Estimated by a model fitted to DFT

Formula, Case, Theory, Result
monoclinic HfO2, complex formed by interstitial vanadium and a magnesium-on-hafnium substitution, surrogate HSE06, complex binding energy for Mg_Hf^{-2} + vanadium_i^{+1} ⇌ (Mg_Hf–vanadium_i)^{-1} (> 0 is attractive) 1.27 eV
4H-SiC, substitutional Se on the Si site adjacent to the P-on-Si substitution, ML-HSE06, energy gain upon P_Si(+1) + Se_Si(0) + e⁻ → P_Si–Se_Si(0) 0.47 eV